Surrogate-model predictions

When a P atom occupying a N site beside As substituting for N in β-Si3N4 is calculated with estimated HSE06, the binding energy (positive if they attract) (As_N(+1) + P_N(+1) → As_N–P_N(+2)) is 1.19 eV.

When the Fe interstitial immediately neighbouring an interstitial H atom in sapphire (Al2O3) is calculated with ML-predicted HSE06 (remark: shallow levels aren't counted), the thermodynamic +2/+1 level above the valence band is 3.74 eV.

We ran ML-HSE06 on the nearest-neighbour configuration of a single Mo atom replacing In and the V_In defect in zinc-blende InP and found that its binding energy for all-neutral constituents is 2.09 eV.

We ran ML-predicted HSE06 hybrid DFT on the complex formed by interstitial vanadium and Sn replacing B in c-BN and found that its association energy for (Sn_B-vanadium_i)^2- formed from Sn_B^- + vanadium_i^- (energy cost of separating the pair) is 2.04 eV.

When Co_i in charge state +1 in ZrO2 in P42/nmc (tetragonal) is calculated with ML-estimated r2SCAN, the kinetic barrier to long-range diffusion is 2 eV.

We ran ML-estimated r2SCAN on vacancy-mediated K_C (V_C partner) carrying total charge -1 in 3C-SiC and found that its migration barrier is 4.95 eV.

We ran ML-HSE06 on a single Ca atom replacing Hf and substitutional Ca on the Hf site on neighbouring sites in monoclinic HfO2 (remark: shallow levels aren't counted) and found that its depth of the -2/-4 level below the CBM is 3.65 eV.

We ran ML-predicted HSE06 on one Hf atom in place of a host Ga atom directly beside the Sb-on-Ga substitution in wurtzite GaN in P63mc and found that its association energy for Hf_Ga(+1) + Sb_Ga(+2) + e⁻ → Hf_Ga–Sb_Ga(+2) is -0.49 eV.

We ran ML-HSE06 on Hf replacing an In atom beside Ca in place of one In atom in bixbyite In2O3 in Ia-3 and found that its E_B (neutral) is 2.53 eV.

When substitutional Al on the Zn sublattice next to Nb at a Zn site in zinc-blende ZnTe is calculated with ML-predicted HSE06 (remark: shallow levels aren't counted), the charge transition level (+1/0) below the conduction band minimum is 0.73 eV.

When vacancy-mediated P_O (V_O partner) with charge -1 in HfSiO4 in I41/amd (zircon-type) is calculated with surrogate r2SCAN, the migration barrier is 3.94 eV.

We ran ML-estimated HSE06 on Al on the Si site next to a vacant Si site in α-quartz SiO2 and found that its equilibrium binding energy at the valence band's top is 2.44 eV.

When Sc on Cd's site next to interstitial C in zinc-blende CdTe in F-43m is calculated with ML-HSE06, the binding energy (positive if they attract) (Sc_Cd(+1) + C_i(0) → Sc_Cd–C_i(+1)) is 0.32 eV.

We ran ML-estimated HSE06 on Al on Ga's site next to Be on Ga's site in crystalline InGaZnO4, with Ga and Zn ordered in rows (remark: shallow levels aren't counted) and found that its +1/0 charge-state transition energy above the VBM is 0.24 eV.

We ran surrogate HSE06 on a complex of substitutional Ca on the La sublattice and an extra, interstitial Li atom in rhombohedral perovskite LaAlO3 (remark: shallow levels aren't counted) and found that its +2/+1 thermodynamic level (from VBM) is 0.03 eV.

When the Ba_Al substitutional defect directly beside Mn on the Al sublattice in wurtzite AlN is calculated with ML-estimated HSE06 (remark: shallow levels aren't counted), the transition level below conduction band (-1/-2) is 2.33 eV.